Within an ML model of the study of adsorption in HSE06+D4 (starting from r²SCAN's structures), the (001) tetragonal NiPtZn2 surface [I4/mmm, No. 139] is found to have an adsorption energy of CO by HSE06+D4 of -1.4 eV.
the (001) orthorhombic LaZrSe surface [Cmcm, No. 63] was studied in an ML model of the study of adsorption in HSE06 (starting from r²SCAN's structures), where its adsorption energy of S by HSE06 equals -3.4 eV.
the (111) eta-carbide Nb3Cr3C surface was studied in ML-RPBE, where its adsorption energy of OH by RPBE equals -2.1 eV.
Within an ML model of the study of adsorption in HSE06 (starting from r²SCAN's structures), the (20-1) monoclinic TiIn4As3S surface [C2/m, No. 12] is found to have an adsorption energy of O by HSE06 of 0.2 eV.
Within ML-RPBE, the (310) cubic Th4Al3 surface [I-43d, No. 220] is found to have an adsorption energy of O by RPBE of -3.0 eV.
Within an ML model of the study of adsorption in HSE06 (starting from r²SCAN's structures), the (20-1) monoclinic Sc3As4 surface [C2/m, No. 12] is found to have an adsorption energy of H by HSE06 of 0.0 eV.
the (001) monoclinic Nb3Rh7 surface [C2/m, No. 12] was studied in ML-RPBE, where its adsorption energy of CO by RPBE equals -1.8 eV.
Within ML-RPBE, the (115) tetragonal FeCo2Rh2 surface [P4/mmm, No. 123] is found to have an adsorption energy of O by RPBE of 0.0 eV.
Within ML-r2SCAN, the (011) orthorhombic La2ZrTiIr2 surface [Ibam, No. 72] is found to have an adsorption energy of CO by r2SCAN of -2.7 eV.
Within ML-RPBE, the (111) cubic ScNiGe6 surface [Fm-3m, No. 225] is found to have an adsorption energy of OH by RPBE of -0.4 eV.
Within ML-r2SCAN, the (001) triclinic Fe3PtB2 surface [P-1, No. 2] is found to have an adsorption energy of O by r2SCAN of -0.4 eV.
The (11-21) surface of DyPtIn [P-62m] was studied in ML-r2SCAN, where its adsorption energy of CO by r2SCAN equals -1.4 eV.
Within ML-r2SCAN, the (110) tetragonal Ag2Ni2SbO6 surface [P-4m2, No. 115] is found to have an adsorption energy of S by r2SCAN of -0.1 eV.
the (001) tetragonal GeSb2WO10 surface [P-4m2, No. 115] was studied in an ML model of the study of adsorption in HSE06+D4 (starting from r²SCAN+rVV10's structures), where its adsorption energy of H by HSE06+D4 equals -1.1 eV.
Within ML-RPBE, the (001) orthorhombic Sr2Rh3P3 surface [Immm, No. 71] is found to have an adsorption energy of N by RPBE of 0.0 eV.
Within ML-RPBE, the (210) orthorhombic strontium zirconate surface [Pnma, No. 62] is found to have an adsorption energy of H by RPBE of 0.9 eV.